These calculated values have been blurred a little, so none is exact

| compound | space group | case | theory | remark | result |
|---|---|---|---|---|---|
| cubic Sc2O3 | - | Si-on-Sc substitution neighboring a N-on-O substitution | approximate hybrid DFT (HSE06) | - | Eb (positive means attraction) for N(O)^{0} + Si(Sc)^{+} → (N(O)-Si(Sc))^{+} 0.65 eV |
| ZnO | - | Al-on-Zn substitution neighboring an Al-on-Zn substitution | approximate hybrid DFT (HSE06) | - | Eb (positive means attraction) for EF at midgap -0.98 eV |
| GaAs | - | As vacancy neighboring an O-on-As substitution | approximate hybrid DFT (HSE06) | the host may rearrange around O_As–v_As(+2); O_As–v_As can rearrange into a lower defect; v_As can rearrange into a lower defect | Eb (positive means attraction) for EF at the VBM 0.09 eV |
| alpha-Al2O3 | - | Al vacancy neighboring a Si-on-Al substitution | approximate hybrid DFT (HSE06) | Si_Al–v_Al(+2) can rearrange into a lower defect; the host may rearrange around Si_Al–v_Al(+2); Si_Al–v_Al can rearrange into a lower defect; the host may rearrange around v_Al(+1); v_Al can rearrange into a lower defect | Eb (positive means attraction) for Si(Al)^{+} + V(Al)^{+} → (Si(Al)-V(Al))^{2+} -0.24 eV |
| monoclinic HfO2 | - | Mg-on-Hf substitution neighboring an Al-on-Hf substitution | approximate hybrid DFT (HSE06) | - | Eb (positive means attraction) for Al(Hf)^{-} + Mg(Hf)^{2-} → (Al(Hf)-Mg(Hf))^{3-} -0.02 eV |
| zinc-blende BAs | - | H interstitial neighboring the B vacancy | approximate hybrid DFT (HSE06) | - | Eb (positive means attraction) for neutral defects 2.9 eV |
| wurtzite AlN | P63mc | interstitial H next to interstitial N | approximate hybrid DFT (HSE06) | - | Eb (positive means attraction) for H(i)^{+} + N(i)^{-} → (H(i)-N(i))^{0} 2.45 eV |
| β-Si3N4 | - | Hf-on-Si substitution neighboring a C-on-Si substitution | approximate hybrid DFT (HSE06) | some electrons of C_Si–Hf_Si(-4) may be the host's own; C_Si–Hf_Si(-4) may not be converged; some electrons of Hf_Si(-2) may be the host's own | Eb (positive means attraction) for C(Si)^{2-} + Hf(Si)^{2-} → (C(Si)-Hf(Si))^{4-} 1.68 eV |
| 4H-SiC | - | vanadium-on-Si substitution neighboring a Be-on-Si substitution | approximate hybrid DFT (HSE06) | - | Eb (positive means attraction) for Be(Si)^{-} + vanadium(Si)^{0} → (Be(Si)-vanadium(Si))^{-} 1.41 eV |
| alpha-quartz SiO2 | - | Li interstitial neighboring a Sn-on-Si substitution | approximate hybrid DFT (HSE06) | - | Eb (positive means attraction) for EF at midgap 0.21 eV |
| bixbyite In2O3 | - | F-on-O substitution neighboring a F-on-O substitution | approximate hybrid DFT (HSE06) | - | Eb (positive means attraction) for F(O)^{+} + F(O)^{+} → (F(O)-F(O))^{2+} -0.63 eV |
| wurtzite GaN | P63mc | Be on Ga's site next to P on N's site | approximate hybrid DFT (HSE06) | Be_Ga–P_N can rearrange into a lower defect | Eb (positive means attraction) for Be(Ga)^{0} + P(N)^{+} → (Be(Ga)-P(N))^{+} 1.63 eV |